| Formula | Symmetry | Theory | Remark | ω_max(Γ) [cm⁻¹] |
|---|---|---|---|---|
| Ca2P | I4/mmm | ML-r2SCAN+rVV10 | without LO-TO splitting | 291 |
| AgSnBS2O2 | Pbam, no. 55 | ML-r2SCAN | without LO-TO splitting | 1532 |
| Ce12Y2Te9S2 | R-3, no. 148 | ML-r2SCAN+rVV10 | without LO-TO splitting | 233 |
| lithium bichromate (Li2Cr2O7) | P1, no. 1 | ML-r2SCAN | without LO-TO splitting | 1043 |
| PrO(NO3) | Aem2 | ML-r2SCAN+rVV10 | without LO-TO splitting | 1634 |
| Sc8PdAu2 | C2/m, no. 12 | ML-r2SCAN | without LO-TO splitting | 269 |
| ordered PbZr0.75Ti0.25O3 | R3c, no. 161 | ML-r2SCAN | without LO-TO splitting | 794 |
| SrNi4Sn2 | I4/mcm | ML-r2SCAN | without LO-TO splitting | 253 |
| WSi2N4 | P63/mmc, no. 194 | ML-r2SCAN | without LO-TO splitting | 1040 |
| SrCu2GeS4 | C2, no. 5 | ML-r2SCAN | without LO-TO splitting | 402 |
| lithium cobalt arsenate (LiCoAsO4) | Pnma, no. 62 | ML-r2SCAN+U | without LO-TO splitting | 888 |
| dirubidium peroxide (Rb2O2) | P63/mmc, no. 194 | ML-HSE06 | without LO-TO splitting | 815 |